Provenance: each value below was estimated by a machine-learned model emulating the named method, and none was calculated or measured. Some random noise has been added.

In the case of a single Sb atom replacing Ge placed at the Ru-on-Ge(111) interface (remark: an idealized interface), the segregation energy (minimum dopant energy over interface sites minus its energy within the semiconductor) from ML-estimated r2SCAN is about -1.2 eV.
For X1 oxyorthosilicate-type La2SiO5(100) covered first with 0.59 ML of Si and then with Rh(111) (remark: not checked against measurements), the work of separation (relaxed separated slabs minus the joined interface, per unit area, with the impurity on its preferred side) at the ML-estimated r2SCAN level of theory is 1.0 J/m².
The ML-estimated r2SCAN result for the energy of segregation (dopant at the optimal interface site minus dopant in the semiconductor) of a single Ti interstitial at the interface of Au3Zn on Si(111) (remark: an idealized interface) is -1.50 eV.
The ML-estimated HSE06 defect binding energy (pair and separate parts all uncharged, positive means bound) for a single Ba atom replacing Ti next to one vanadium atom in an interstitial position in SrTiO3 (I4/mcm) is 5.5 eV.
The ML-estimated r2SCAN functional places the work of separation after relaxation for the Cu(001)-on-N-ended TaN(0001) (tungsten carbide structure) interface carrying O at a dose of 1.1e15 cm^-2 (remark: not checked against measurements) at about 0.5 J/m2.
The ML-estimated HSE06 data give the neutral binding energy (referenced to the two isolated neutral defects, positive if pairing is favoured) for the nearest-neighbour configuration of O at an interstitial site and Fe substituting for B in zinc-blende BAs as 1.0 eV.
Based on ML-estimated r2SCAN, the segregation energy (negative when the best interface site is more stable than a site inside the semiconductor) for Ge substituting for Si at the interface that Si(111) forms with TiB2 (remark: an idealized interface) is estimated at -0.5 eV.
With ML-estimated HSE06, the pair binding energy (energy of the isolated neutral defects minus that of the neutral pair) for Na occupying one Be site in the first coordination shell of a vacancy on the O sublattice in wurtzite BeO is about 7.0 eV.
Modelling In substituting for W and the Bi_S substitutional defect on neighbouring sites in monolayer WS2 with ML-estimated HSE06, one finds that the neutral-pair binding energy (positive when the pair is more stable than its separate neutral parts) is 0.53 eV.
Within the ML-estimated r2SCAN approximation, the relaxed separation work (lower of the values for leaving the impurity on the film or on the substrate) for TiAl(101) on La2SiO5(-101) (X1 oxyorthosilicate structure) with 4.8e14 atoms/cm² of Cl where the two meet (remark: not checked against measurements) takes the value about 0.2 J/m2.
What does ML-estimated HSE06 give for the pair binding energy (energy of the isolated neutral defects minus that of the neutral pair) of interstitial Cu adjacent to one Bi atom in place of a host O atom in GeO2 (P42/mnm)? 1.3 eV.
The ML-estimated r2SCAN+rVV10 value of the relaxed separation work for Pt(111) in contact with fluorite-type CeO2(111) across an interface containing 6.7 atoms/nm² of N (remark: this method failed a lab check: a work of adhesion's change between two substrates) is 0.9 J/m2.
The ML-estimated HSE06 value of the sequential binding energy (energy with which the preformed neutral cluster holds one further neutral interstitial) for an extra Ni atom between lattice sites attached to the N4V complex in Si (Fd-3m) is about 0.64 eV.
